Neural-network predictions for known or invented materials (not simulated directly).

ML-HSE06 with spin–orbit coupling run on interface of GaAs with Si0.34375Ge0.625Sn0.03125 grown on GaAs(110) (remark: this method failed a lab check) finished: hole barrier from the first layer into the second = -0.4 eV
ML-DFT (r2SCAN) run on La3CSb (space group Pm-3m), paired C-on-Sb and Sb-on-C antisites, charge: 0 finished: energy to exchange two nearby atoms = 3.9 eV
ML-DFT (r2SCAN) run on Ga2PdS (space group P4/mmm), (2 1 0) surface finished: work function = 4.6 eV
ML-r2SCAN with HSE06 band edges run on CsPaOS2 (space group P21/m), neodymium replacing sulfur (Nd_{S}), in the growth environment that most promotes this defect (remark: further charges may be stable) finished: formation energy with Fermi level in mid gap = 3.0 eV
ML-DFT (r2SCAN) run on Ag2SnSeS2 (space group Cmc21) finished: bulk modulus = 51 GPa
an ML model of the study of adsorption in HSE06+D4 (starting from r2SCAN's structures) run on ZnTe (space group P63mc), (11-22) surface finished: adsorption energy of CO by HSE06+D4 = -0.4 eV
ML-DFT (r2SCAN) run on PbGa2O4 (space group P2/c), neutral O vacancy, O-rich finished: formation energy = 4.0 eV
ML-DFT (r2SCAN) run on Sn3SiO5 (space group Pbcm) finished: shear modulus = 24 GPa
ML-r2SCAN with HSE06's shift run on glassy Nb22Ta4.6Zr2.3O71.1 (remark: a learned potential made the glass; this method failed a lab check) finished: predicted Tauc gap = 4.2 eV
ML-DFT (r2SCAN) run on La2TeS2 (space group P-3m1), neutral S vacancy, S-rich finished: formation energy = 4.5 eV
ML-DFT (r2SCAN) run on Al2Zn3BiF15 (space group Pmm2) finished: hole mass = 2.8 m_e
ML-DFT (r2SCAN) run on PdPb2 on InAlP2(001) finished: interface energy = 0.7 J/m²
ML-DFT (r2SCAN) run on CaNiF5 (space group P-1) finished: mean electron effective mass = 7 m_e
ML-RPBE run on Ag2Au8Sn (space group C2/m), (0 0 1) surface finished: adsorption energy of OH by RPBE = 0.8 eV
ML-r2SCAN+rVV10 run on glassy silicon-arsenic-tellurium-sulfur (13 at.% Si, 15 at.% As, 55 at.% Te and 17 at.% S) (remark: a learned potential made the glass) finished: formation energy = -0.1 eV/atom
ML-r2SCAN+rVV10 with HSE06 band edges run on LaRh(010)/PbZrO3(001) contact (remark: this method failed a lab check) finished: electron barrier = 0.3 eV
ML-r2SCAN with HSE06 band edges run on ZnSiP2 (space group I-42d), Al on Si's site (remark: further charges may be stable) finished: transition level above valence band (0/-1) = 0.0 eV
ML-r2SCAN+rVV10 with HSE06 band edges run on FeBO3(0001) on SrSe(100) finished: valence offset (film less substrate) = -2.6 eV
ML-HSE06 with spin–orbit coupling run on CdS/In0.25Al0.75As0.375Sb0.625 on InP(001) (remark: this method failed a lab check) finished: electron barrier from the first layer into the second = 1.0 eV
ML-DD-RSH-CAM with spin-orbit coupling run on Cs2GaV3O12 (space group Imm2) finished: predicted band gap = 6.3 eV
ML-r2SCAN+rVV10 with HSE06 band edges run on GeS2 (space group P63mc), iron replacing germanium (Fe_{Ge}) (remark: further charges may be stable) finished: transition level above valence band (0/-1) = 1.2 eV
ML-HSE06 with spin–orbit coupling run on interface of In0.4375Ga0.5625As0.1875P0.8125 with AlP grown on GaAs0.5625P0.4375(001) (remark: this method failed a lab check) finished: hole barrier from the first layer into the second = 0.7 eV
ML-DFT (r2SCAN) run on AuAl2 (space group Pbca), (010) surface finished: work function = 4.5 eV
ML-r2SCAN+rVV10 run on Y6NiSb2 (space group P-62m) finished: bulk modulus = 66 GPa
ML-r2SCAN+rVV10 run on US2I2 (space group C2/m) finished: hole mass = 9 m_e
ML-DFT (r2SCAN) run on SmMnAlGe (space group Cmcm), (1 3 1) surface finished: surface energy = 1.2 J/m2
ML-DFT (r2SCAN) run on amorphous Fe45Si26B25C4 (remark: a learned potential made the glass; the modulus is about 15% above a fully relaxed glass's) finished: Young's modulus = 197 GPa
ML-hybrid DFT (HSE06) run on CsSr4YAs4 (space group P21/c), Cs vacancy (remark: further charges may be stable) finished: transition level above valence band (0/-1) = 0.2 eV
ML-DFT (r2SCAN) run on La9Y6In3Ru3Pt8 (space group P3) finished: plasma frequency = 1.8 eV
ML-r2SCAN+rVV10 run on amorphous Al38Si35Pr18Ti9 oxide (remark: a learned potential made the glass) finished: Young's modulus = 92 GPa
ML-DFT-PBEsol run on Ce2In4FeCu (space group Cmcm) finished: shear modulus = 35 GPa
ML-r2SCAN with HSE06 band edges run on YS on AlGaN2(10-10) (remark: this method failed a lab check) finished: electron barrier = 1.7 eV